Crystal  Symmetry  Theory  Remark  Predicted band gap [eV]
KNbTeO$_{6}$  P$\bar{3}$1c  ML-DFT-HSE06  -  3.78
MgCdGe$_{2}$O$_{6}$  C2/c  ML-GW (G0W0@r²SCAN)  -  4.83
Zn$_{2}$AsN$_{3}$  Cmc2$_{1}$  ML-DFT-HSE06  -  2.95
La$_{3}$MgInS$_{7}$  P6$_{3}$  ML-HSEsol  -  3.27
LaAlF6  R-3c  ML-DFT-HSE06  -  9.64
Tl$_{3}$OBr  P6$_{3}$/mmc  ML-DFT-HSE06  -  1.78
Mo$_{17}$FeAl$_{36}$  P4/mmm  ML-DFT-HSE06  -  0.00
NaScOsH$_{6}$  F$\bar{4}$3m  ML-evGW0  -  4.34
Cs$_{3}$Ba$_{5}$Se$_{3}$Br$_{7}$  P$\bar{1}$  ML-DFT-HSE06  -  3.66
Ca$_{5}$Cr$_{3}$O$_{13}$  P1  ML-DFT-HSE06  -  1.91
MnCuBiSe$_{4}$  Fm$\bar{3}$m  ML-DFT-HSE06  -  0.00
In$_{5}$AsSe$_{9}$  P6$_{3}$cm  ML-DFT-HSE06  -  1.24
Na$_{4}$CaBi$_{2}$  Fd$\bar{3}$m  ML-G0W0 with spin-orbit coupling  -  0.96
SrZn$_{4}$Te$_{5}$  P4$_{2}$/m  ML-G0W0 with spin-orbit coupling  -  2.19
RbMg$_{3}$CdSb$_{3}$  Pmm2  ML-DFT-HSE06  -  1.21
Tl$_{3}$AsO$_{4}$  C2/c  ML-DFT-HSE06  -  3.13
Rb$_{2}$TcF$_{7}$  P6$_{3}$/mmc  ML-DFT-HSE06  -  2.75
SeSb$_{14}$S$_{24}$  P1  an ML model of an optimally tuned hybrid with spin-orbit coupling  -  1.63
Sr$_{3}$ZnCd$_{2}$Sn$_{3}$Se$_{12}$  P$\bar{1}$  ML-DFT-HSE06  -  2.15
Ba2ZrTiGeN6  P-1  ML-G0W0 with spin-orbit coupling  -  2.68
Ni$_{2}$BTe$_{4}$  Fd$\bar{3}$m  ML-DFT-HSE06  -  0.00
Ca$_{3}$Mg$_{6}$P$_{2}$Ga$_{3}$  P6$_{3}$/m  ML-DFT-HSE06  -  0.00
KNaIn4As2S4  P-1  ML-DFT-HSE06  -  1.78
Na$_{7}$In$_{3}$Se$_{8}$  P$\bar{1}$  ML-DFT-HSE06  -  2.51
K$_{3}$RbNa$_{4}$O$_{8}$  P1  ML-DD-RSH-CAM  -  6.26
Li$_{2}$AgPuCl$_{8}$  P$\bar{1}$  ML-DFT-HSE06  -  1.27
NaErP$_{2}$S$_{6}$  P$\bar{3}$1c  ML-G0W0 with spin-orbit coupling  4f levels left out  4.46
La2V11Fe11W2  Pc  ML-DFT-HSE06  -  0.00
NaTlMnBr$_{4}$  P2$_{1}$/m  ML-DFT-HSE06  -  4.48
MnPt3(PO4)6  P1  ML-DFT-HSE06  -  0.96
La$_{4}$InSi$_{2}$Ir$_{3}$O$_{10}$  I$\bar{4}$3m  ML-DFT-HSE06  -  2.05
BaAlGeBO$_{6}$  P2$_{1}$/c  ML-DFT-HSE06  -  5.91